Machine-learning estimates for possibly hypothetical materials.

With ML-r2SCAN, we obtain for Cs3NbWF13 (C2/m) a hole effective mass of 48 m_e.

Calculations on AuSbI6 (Fm-3m) with ML-r2SCAN yield a hole effective mass of 0.61 m_e.

With ML-r2SCAN+rVV10, we obtain for triclinic Mg<sub>2</sub>Si<sub>2</sub>SeS<sub>3</sub> (P-1, #2) a hole effective mass of 0.68 m_e.

Calculations on monoclinic ThLa<sub>3</sub>O<sub>6</sub>I (C2/m, #12) with ML-r2SCAN yield a hole effective mass of 2.19 m_e.

With ML-r2SCAN+U, we obtain for RaMn2O3 (Immm) a hole effective mass of 1.80 m_e.

Calculations on orthorhombic Ba<sub>3</sub>GeS<sub>4</sub> (Pmmm, #47) with ML-r2SCAN+rVV10 yield a hole effective mass of 0.75 m_e.

Calculations on triclinic Pb<sub>3</sub>Tl<sub>3</sub>Li<sub>2</sub>NaCl<sub>18</sub> (P-1, #2) with ML-r2SCAN+rVV10 yield a hole effective mass of 3.21 m_e.

With ML-r2SCAN+rVV10, we obtain for Cu2InGaTe4 (I-4) a hole effective mass of 0.47 m_e.

With ML-r2SCAN+U, we obtain for K2VF5 (Immm) a hole effective mass of 27.2 m_e.

Calculations on Y4TiSi2O9F6 (Cmcm) with ML-r2SCAN yield a hole effective mass of 3.5 m_e.

Calculations on triclinic NbLi<sub>7</sub>SeO<sub>8</sub> (P-1, #2) with ML-r2SCAN yield a hole effective mass of 4.1 m_e.

With ML-r2SCAN+rVV10, without spin-orbit coupling, averaged at 300 K, over all directions, we obtain for hexagonal Sb<sub>2</sub>S<sub>3</sub> (P6<sub>3</sub>cm, #185) a mean hole effective mass m<sub>h</sub>* of 0.86 m_e.

Calculations on cubic SrRaK<sub>3</sub>Cl<sub>7</sub> (Fm-3m, #225) with ML-r2SCAN+rVV10 yield a hole effective mass of 4.3 m_e.

With ML-r2SCAN, we obtain for Ca2AmSbO6 (P21/c) a hole effective mass of 5.4 m_e.

With ML-r2SCAN, we obtain for trigonal CoNaFr<sub>2</sub>H<sub>6</sub> (P-3m1, #164) a hole effective mass of 48 m_e.

With ML-r2SCAN+U, we obtain for CrNaSi<sub>2</sub>O<sub>6</sub> pyroxene a hole effective mass of 7.4 m_e.